Q: What does ML-r²SCAN give for CuMo on an amorphous HfSiO4 substrate (remark: a learned potential made the glass)?
A: The ideal work of separation with unrelaxed surfaces is 0.97 J m-2.

Q: What does ML-r²SCAN give for crystalline RuTi on amorphous SiO2 (remark: a learned potential made the glass)?
A: The ideal work of separation with unrelaxed surfaces is 2.70 J m-2.